* MnV2Sn2PtO9(010) surface (Cm): ML-r²SCAN+U ionization energy 5.48 eV
* RaLaO(BO3) (Pnma), (210) slab: ML-r²SCAN+rVV10 ionization energy 4.91 eV
* Fr2Mo2O7(001) surface (P-1): ML-DFT-r2SCAN ionization energy 6.60 eV
* FeSbO4 (P2/c), (010) surface: ML-DFT-r2SCAN ionization energy 7.15 eV
* Mg3AlN3 (P63/m), (0001) surface: ML-DFT-r2SCAN ionization energy 4.64 eV
* YbI2 (ytterbium(II) iodide) (P63/mmc), (0001) slab: ML-r²SCAN+D4 ionization energy 3.94 eV
* Cr15HfO24(0001) surface (R-3): ML-DFT-r2SCAN ionization energy 4.48 eV
* Bi6Ta4O19(2-1-12) surface (P-31m): ML-DFT-r2SCAN ionization energy 6.21 eV
* RhSnTaO6(001) surface (Fmm2): ML-DFT-r2SCAN ionization energy 5.83 eV
* Li3Co2GaO6(40-1) surface (C2/m): ML-r²SCAN+U+rVV10 ionization energy 5.13 eV
* MgGa2O4 (Pna21), (110) surface: ML-DFT-r2SCAN ionization energy 6.44 eV
* Mg5VO6(100) surface (P4/mmm): ML-DFT-r2SCAN ionization energy 1.89 eV
* Ti3Ag8GeSe4S8 (Pmm2), (001) surface: ML-r²SCAN+rVV10 ionization energy 5.50 eV
* NaCa2LaS4(001) surface (P2/m): ML-r²SCAN+rVV10 ionization energy 4.33 eV
* Ba2(Se2O5)(SeO3) (P-1), (010) surface: ML-DFT-r2SCAN ionization energy 6.01 eV
* Be2AsN3(100) surface (Cmc21): ML-DFT-r2SCAN ionization energy 6.67 eV
* BYP2Se6 (P21), (10-1) surface: ML-r²SCAN+rVV10 ionization energy 5.77 eV
* Li3NbTe4As2OsSe(10-3) surface (P1): ML-DFT-r2SCAN ionization energy 4.81 eV
* MgZn2S3(041) surface (Cmc21): ML-r²SCAN+rVV10 ionization energy 6.59 eV
* Br3Cl(010) surface (P-1): ML-r²SCAN+rVV10 ionization energy 6.65 eV
* MnScInS4(101) surface (Pnma): ML-DFT-r2SCAN ionization energy 5.38 eV
* SrAl2O4 (strontium aluminate) (I-4), (100) slab: ML-DFT-r2SCAN ionization energy 5.71 eV
* Al4C3 (aluminum carbide) (R-3m), (10-17) slab: ML-DFT-r2SCAN ionization energy 4.13 eV
* Ca3CdV4F16(100) surface (Immm): ML-r²SCAN+U ionization energy 4.15 eV
* GaSbSeS2(100) surface (Cmc21): ML-DFT-r2SCAN ionization energy 5.97 eV
* InRuO3 (R3c), (10-11) surface: ML-DFT-r2SCAN ionization energy 4.63 eV
* CaCu2O2(100) surface (I41/amd): ML-r²SCAN+rVV10 ionization energy 4.00 eV
* SnGd2S4(100) surface (I-42d): ML-DFT-r2SCAN ionization energy 4.96 eV
* Sc2NiTiO6(10-1) surface (P21/c): ML-r²SCAN+U ionization energy 6.29 eV
* Ag2MgSnTe4 (I-42m), (001) surface: ML-r²SCAN+rVV10 ionization energy 5.22 eV
* PdS (palladium sulfide) (P42/mbc), (100) slab: ML-DFT-r2SCAN ionization energy 5.77 eV
* C16H15Br3S2 (P-1), (21-1) surface: ML-DFT-r2SCAN ionization energy 5.29 eV